Machine-learning estimates for known or invented materials.

At the ML-r2SCAN+rVV10 level, CuLi₂SbSe₄ (I4̄2m) shows a bulk modulus of 39.6 GPa.

According to ML-r²SCAN, IrBiO₄ (Pna2₁) has a bulk modulus of 132 GPa.

At the ML-GGA-PBEsol level, Sr6Mn5Si11 (Cmcm) shows a bulk modulus of 78 GPa.

At the ML-r2SCAN+rVV10 level, MnCrAsF (P4/nmm) shows a bulk modulus of 61 GPa.

According to ML-r2SCAN+rVV10, InZnPdHf (F4̄3m) has a bulk modulus of 141 GPa.

According to ML-GGA-PBEsol, Fe₄₂MoSi₁₃As₂ (I4mm) has a bulk modulus of 226 GPa.

According to ML-r2SCAN+rVV10, Na₂Sb₄S₇ (P4/mbm) has a bulk modulus of 24.2 GPa.

At the ML-r²SCAN level, Ir₄MoReAl₈ (P4/mmm) shows a bulk modulus of 208 GPa.

According to ML-r2SCAN+U, VZnTeO₆ (C2/c) has a bulk modulus of 131 GPa.

At the ML-r²SCAN level, Sc2PdAg (Fm-3m) shows a bulk modulus of 104 GPa.

At the ML-r2SCAN+rVV10 level, BaHf4S8 (R-3m) shows a bulk modulus of 45.7 GPa.

At the ML-r²SCAN level, Zr₂Hf₄KN₇ (R3̄m) shows a bulk modulus of 194 GPa.

According to ML-r2SCAN+rVV10, Cd2BiSb3 (C2221) has a bulk modulus of 41.3 GPa.

According to ML-r²SCAN, Ga₃TiPa₂ (P6₃/mmc) has a bulk modulus of 111 GPa.

According to ML-r²SCAN, GaZnAg₂ (P4/mmm) has a bulk modulus of 96 GPa.

According to ML-r2SCAN+rVV10, MnNi₂Se₆ (C2/m) has a bulk modulus of 41.4 GPa.

According to ML-r²SCAN, SnCs₅P₃ (P2₁/c) has a bulk modulus of 16.0 GPa.

At the ML-r2SCAN+rVV10 level, Na2ScIn3Te6 (P-3m1) shows a bulk modulus of 39.4 GPa.

At the ML-r2SCAN+U level, VTiSc₂O₆ (R3) shows a bulk modulus of 188 GPa.

According to ML-r²SCAN, Sc₅N₇ (P4/mmm) has a bulk modulus of 138 GPa.

According to ML-r2SCAN+U, Ni₂Fe₂AsO₈ (P1̄) has a bulk modulus of 170 GPa.

According to ML-r²SCAN, AuCoGe₂ (R3̄m) has a bulk modulus of 127 GPa.

At the ML-r2SCAN+U level, Cu₃Rb₂O₄ (R3̄m) shows a bulk modulus of 51.2 GPa.

According to ML-r2SCAN+rVV10, PdIrSn₁₂Cr₁₂K₆ (P4mm) has a bulk modulus of 34.5 GPa.

According to ML-r2SCAN+D4, CdLaCsO₃ (P2₁/m) has a bulk modulus of 43.7 GPa.

At the ML-r2SCAN+rVV10 level, Pt₂BaSb₂ (C2/m) shows a bulk modulus of 81 GPa.

At the ML-r²SCAN level, Ag₅Ba₂Si₂ (Cmcm) shows a bulk modulus of 56 GPa.

According to ML-r2SCAN+rVV10, PaLaAcBa₅As₇ (P1) has a bulk modulus of 49.3 GPa.

At the ML-r²SCAN level, ordered MgHf₀.₇₅Ti₀.₂₅O₃ (P1̄) shows a bulk modulus of 170 GPa.

According to ML-r²SCAN, Rh₅Ni₄ (R3̄m) has a bulk modulus of 234 GPa.

According to ML-r²SCAN, Ni₂Al₉Ti₆Ca₂B (I4̄m2) has a bulk modulus of 101 GPa.

According to ML-r2SCAN+U+rVV10, Ca₂Si₃O₈ (Pc) has a bulk modulus of 76 GPa.